Machine-learning estimates, not calculations

Pnma BaSi2O5 (100) with a P6_3/mmc MoSe2 (0001) overlayer / ML-estimated r²SCAN+rVV10 / ideal work of separation 0.24 J/m^2
Fm-3m KBr (100) with a P6/mmm YB2 (10-11) overlayer / ML-estimated r²SCAN+rVV10 (remark: this method failed a lab check: work of separation) / ideal work of separation 0.45 J/m^2
I-42d AgInTe2 (110) with a Fm-3m Ag (111) overlayer / ML-estimated r²SCAN+rVV10 (remark: this method failed a lab check: work of separation) / ideal work of separation 0.99 J/m^2
Au(111) on AlF3(10−10) (rhombohedral trifluoride structure) / ML-estimated r²SCAN+rVV10 (remark: this method failed a lab check: a work of adhesion's change between two substrates) / ideal work of separation 0.22 J/m^2
P4/mmm NbIr(101) on R-3 La4Ti3O12(0001) / ML-estimated r²SCAN+rVV10 (remark: this method failed a lab check: work of separation) / ideal work of separation 2.15 J/m^2
C2/m CoGe(001) on Pmc21 AlGaN2(010) [wurtzite (10-10)] / ML-estimated r²SCAN+rVV10 (remark: this method failed a lab check: work of separation) / ideal work of separation 2.21 J/m^2
Pm-3m NbRh3 (111) with a Pm-3m TmMg (110) overlayer / ML-estimated r²SCAN+rVV10 / ideal work of separation 3.83 J/m^2
Fm-3m AgBr(100) on I-42d CuAlTe2(001) / ML-estimated r²SCAN+rVV10 / ideal work of separation 0.37 J/m^2
F-43m InP (100) with a Fm-3m Co2FeGa (100) overlayer / ML-estimated r²SCAN+rVV10 (remark: this method failed a lab check: work of separation) / ideal work of separation 3.12 J/m^2
P6_222 NbGe2 (0001) with a Fm-3m Pd (111) overlayer / ML-estimated r²SCAN+rVV10 / ideal work of separation 4.08 J/m^2
Fd-3m Bi2Ir2O7(110) on R-3m PtCoO2(0001) / ML-estimated r²SCAN+rVV10 / ideal work of separation 3.9 J/m^2
Pm-3n Nb3Au (100) with a R-3m HgIn (01-12) overlayer / ML-estimated r²SCAN+rVV10 / ideal work of separation 2.53 J/m^2
P6_3/mmc InGaO3 (0001) with a Pm-3m TmIn3 (111) overlayer / ML-estimated r²SCAN+rVV10 (remark: this method failed a lab check: work of separation) / ideal work of separation 1.73 J/m^2
Pm-3m SrTl (110) with a P6_3/mmc Hf (10-11) overlayer / ML-estimated r²SCAN+rVV10 / ideal work of separation 2.12 J/m^2
P4_2/mnm IrO2 (110) with a C2/m TaAs2 (20-1) overlayer / ML-estimated r²SCAN+rVV10 / ideal work of separation 1.99 J/m^2
Cmcm NbB (111) with a Fm-3m ScS (100) overlayer / ML-estimated r²SCAN+rVV10 / ideal work of separation 2.57 J/m^2